Predictions of a model fitted to DFT for known or invented materials (not calculations):

Formula, Symmetry, System, Method, Remark, Result
monoclinic LaU2O6 (10-1) surface, C2/m, -, ML-r2SCAN+rVV10, -, E_surf 1.07 J m⁻²
orthorhombic Tb2HfFe2S9, Pnma, -, ML-r²SCAN, -, average electron effective mass 1.41 m₀
"interface of Pb0.5Sr0.5HfO3 with Pb0.5Ba0.5SnO3, pseudomorphic on SrTiO3(001)", -, -, an ML model of a dielectric-dependent hybrid + SOC, this method failed a lab check, conduction band lineup (Ba0.5Pb0.5SnO3 measured from Sr0.5Pb0.5HfO3) -1.56 eV
cubic Mg2Ta2Ru2PtRh, F-43m, -, ML-r²SCAN, -, shear modulus μ 88 GPa
orthorhombic Sr2Bi2O7, Imma, point defect O_i, ML-r2SCAN with HSE06 band edges, further charges may be stable, E(0/+1) - E_VBM 1.13 eV
"interface of Sr0.5Ba0.5TiO3 with Pb0.5Ba0.5TiO3, pseudomorphic on KSbO3(001)", -, -, an ML model of a dielectric-dependent hybrid + SOC, this method failed a lab check, conduction band lineup (Ba0.5Pb0.5TiO3 measured from Ba0.5Sr0.5TiO3) -0.07 eV
"Au(111)/CaCl2(100) interface, fit 4", -, -, ML-r2SCAN+rVV10 with HSE06 band edges, this method failed a lab check, E_c − E_F at the interface 3.62 eV
InGaP2(001) [zincblende (100)] on top of LaCuOSe(102), -, -, ML-r2SCAN+rVV10 with HSE06 band edges, -, valence band lineup (InGaP2 measured from LaCuOSe) 0.14 eV
monoclinic Sr8Cr3N8, C2/m, -, ML-r²SCAN, -, estimated band gap E_g 0.00 eV
triclinic Ca3YW6Si8 (101) surface, P1, -, ML-PBEsol, -, E_surf 1.74 J m⁻²
cubic SPd2In, Fm-3m, -, ML-r²SCAN, -, intrinsic resistivity at 300 K 52 μΩ-cm
rhombohedral ScAuAl4Ge2, R-3m, -, ML-r²SCAN, -, unscreened plasma frequency 3.85 eV
Sn, R-3m, dilute Ga solute, ML-r2SCAN+rVV10, -, enthalpy of solution from the pure element 0.39 eV
rhombohedral Bi, R-3m, Ru at infinite dilution, ML-r2SCAN+rVV10, -, enthalpy of solution from the pure element 2.42 eV
body-centered tetragonal In, -, Ge at infinite dilution, ML-r²SCAN, -, enthalpy of solution from the pure element 0.75 eV
Sc3Si5 on AlGaN2(0001), -, -, ML-r2SCAN with HSE06 band edges, this method failed a lab check, E_c − E_F at the interface 1.63 eV